Values estimated by a neural network for possibly hypothetical materials (not first-principles results).

With ML-r2SCAN, we obtain for the Ga3Rh(10-10) surface (space group P63/mmc) a surface energy per unit area of 0.80 J/m².

Calculations on the Ba2LaNbO6(10-11) surface (space group R-3) with ML-r2SCAN yield a surface energy per unit area of 1.05 J/m².

Calculations on the Pb3S2Te6(01-12) surface (space group R-3c) with ML-r2SCAN yield a surface energy per unit area of 0.16 J/m².

With ML-r2SCAN, we obtain for the (230) surface of Ag2MgSiS4 (space group Pmn21) a surface energy per unit area of 0.33 J/m².

Calculations on the Y15Mg4In(113) surface (space group P4/mmm) with ML-r2SCAN yield a surface energy per unit area of 1.05 J/m².

With ML-r2SCAN, we obtain for the (110) surface of Na2MgBi (space group Cmcm) a surface energy per unit area of 0.33 J/m².

Calculations on the MoPt2(10-13) surface (space group P63/mmc) with ML-r2SCAN yield a surface energy per unit area of 2.23 J/m².

Calculations on the V2Co5Ge(041) surface (space group Cmmm) with ML-r2SCAN yield a surface energy per unit area of 2.38 J/m².